Estimated by a model fitted to DFT

## tetragonal CuAlSe2(110)/tetragonal ZnSiAs2(110) stack
ML-predicted r2SCAN+rVV10 results
work of separation: 1.38 J/m²

## hexagonal Er(10-11)/tetragonal CoSn2(100) stack
ML-predicted r2SCAN+rVV10 results
work of separation: 2.76 J/m²

## tetragonal MoO2(101)/hexagonal Nb2AlC(0001) stack
ML-predicted r2SCAN+rVV10 results
work of separation: 3.95 J/m²

## tetragonal NbP(103)/rhombohedral PtCoO2(01-12) stack
ML-predicted r2SCAN+rVV10 results
work of separation: 1.95 J/m²

## hexagonal YB2(10-10)/hexagonal Tm(10-10) stack
ML-predicted r2SCAN+rVV10 results
work of separation: 4.13 J/m²

## cubic ZrN(100)/cubic HoAuSn(110) stack
ML-predicted r2SCAN+rVV10 results
remark: this method failed a lab check: work of separation
work of separation: 1.87 J/m²

## cubic Al(111)/hexagonal HfB2(10-11) stack
ML-predicted r2SCAN+rVV10 results
work of separation: 2.63 J/m²

## cubic Au(111)/cubic BN(111)A stack
ML-predicted r2SCAN+rVV10 results
remark: this method failed a lab check: work of separation
work of separation: 1.77 J/m²

## rhombohedral Ni3Se2(10-11)/monoclinic CoGe(110) stack
ML-predicted r2SCAN+rVV10 results
work of separation: 1.84 J/m²

## orthorhombic YGe3(010)/hexagonal Ta2GaC(0001) stack
ML-predicted r2SCAN+rVV10 results
work of separation: 4.72 J/m²

## rhombohedral Ni3C(10-14)/cubic Ta3Al2C(100) stack
ML-predicted r2SCAN+rVV10 results
work of separation: 5.1 J/m²

## tetragonal W2B(001)/tetragonal WO3(001) stack
ML-predicted r2SCAN+rVV10 results
remark: this method failed a lab check: work of separation
work of separation: 1.99 J/m²

## cubic NbN(100)/monoclinic GdNbO4(110) stack
ML-predicted r2SCAN+rVV10 results
remark: this method failed a lab check: work of separation
work of separation: 1.42 J/m²

## cubic BeS(100)/cubic K2PtCl6(100) stack
ML-predicted r2SCAN+rVV10 results
work of separation: 0.54 J/m²

## tetragonal MoO2(100)/W(110) (Im-3m) stack
ML-predicted r2SCAN+rVV10 results
work of separation: 3.06 J/m²

## cubic Pt(111)/cubic Sr3BiN(110) stack
ML-predicted r2SCAN+rVV10 results
remark: this method failed a lab check: work of separation
work of separation: 1.71 J/m²